Estimates from a network trained on simulations for known or invented materials (not calculations):

Tm2SiO5 (thulium oxyorthosilicate) in No. 14
functional: ML-r²SCAN
remark: without LO-TO splitting
maximum zone-center phonon frequency (no LO-TO splitting): 1029 1/cm

Fe4Zr2GeSi2(100) slab in No. 12
functional: an ML model of the study of adsorption in HSE06 (starting from r2SCAN's structures)
E_ads of OH (HSE06): -1.70 eV

barium ytterbium protactinium oxide (Ba2YbPaO6) in No. 9
functional: ML-HSE06
predicted VBM–CBM gap: 4.69 eV

face-centered cubic palladium, isolated Ru solute atom
functional: ML-r²SCAN
solution enthalpy referenced to the pure solute element: 0.49 eV

MgZnTeS in No. 156, Mg_i center, in the growth that favours it most
functional: ML-r2SCAN+rVV10 with HSE06 band edges
remark: further charges may be stable
formation energy for E_F in the middle of the band gap: 1.99 eV

Zn3ScAs3 in P213
functional: ML-r2SCAN+rVV10
effective mass of electrons: 0.91 m0

La3Ga5O12 (lanthanum gallium garnet) in No. 230, Zr_La center
functional: ML-HSE06
remark: further charges may be stable
ε(+1/0) − E_v: 4.54 eV

lithium silver indium sulfide (LiAgIn2S4) in No. 82
functional: ML-r2SCAN+rVV10
effective mass of electrons: 0.242 m0